According to ML-r2SCAN+rVV10, the monoclinic NbSb2(10-1)/cubic SrS(100) interface (remark: this method failed a lab check) has an interface separation energy of 0.37 J m⁻².

At the ML-HSE06 with spin–orbit coupling level, In0.1875Al0.8125As0.5625P0.4375/Al0.375Ga0.625As on GaAs(001) (remark: this method failed a lab check) shows a VBM of In0.1875Al0.8125As0.5625P0.4375 relative to Al0.375Ga0.625As of -0.43 eV.

According to ML-DFT (r2SCAN), YbCsS2 in No. 146 has a G of 21.6 GPa.

At the ML-DFT (r2SCAN) level, Ca2Ge2SO9 in P-1 shows a directionally averaged lattice thermal conductivity κl at 300 K for a monoisotopic composition (Peierls–Boltzmann equation, r2SCAN) of 2.04 W m⁻¹ K⁻¹.

According to ML-DFT (r2SCAN), amorphous Si65Mg35 oxynitride with 23% N (remark: a learned potential made the glass) has an εs of 7.27.

According to ML-DFT-PBEsol, CrAl2Y4N2 in No. 1 has a G of 57 GPa.

According to ML-hybrid DFT (HSE06), anticotunnite dirubidium sulfide has an electronic dielectric constant of 3.27.

At the ML-DFT (r2SCAN) level, amorphous W63B30Fe7 (remark: a learned potential made the glass) shows a formation energy of 0.11 eV per atom.

At the ML-r2SCAN+rVV10 with HSE06 band edges level, Pm-3m Ca3BiN(110) on Fm-3m HfO2(110) shows a VBM of Ca3BiN relative to HfO2 of 4.34 eV.

At the ML-DFT (r2SCAN) level, HfSb2O7 in Cmcm shows a bulk modulus B of 192 GPa.

According to ML-r2SCAN+rVV10, the monoclinic ZrS3(001)/tetragonal AuBr(001) interface, coincidence cell 2 (remark: this method failed a lab check) has an interface separation energy of 0.22 J m⁻².

According to an ML model of the study of adsorption in HSE06+D4 (starting from r2SCAN's structures), the (101) surface of Ba2CaTi2O7 in P-421m has a CO adsorption energy (HSE06+D4) of -0.69 eV.

According to ML-r2SCAN+rVV10, HfY2K2Se6 in No. 12 has a hole effective mass of 0.64 m_e.

According to ML-DFT (r2SCAN), amorphous W-Zr-Al-O (cation ratio W:Zr:Al = 65:26:9) (remark: a learned potential made the glass) has an εs of 11.1.

According to ML-HSE06 with spin–orbit coupling, the In0.9375Ga0.0625As/Al0.875Ga0.125As0.8125P0.1875 heterojunction on a (110) InP substrate (remark: this method failed a lab check) has a CBM of Al0.875Ga0.125As0.8125P0.1875 relative to In0.9375Ga0.0625As of 0.74 eV.

At the ML-hybrid DFT (HSE06) level, TlYBaTe3(001) in No. 63 (from the bulk band edges) shows an ionization potential (IP) of 4.61 eV.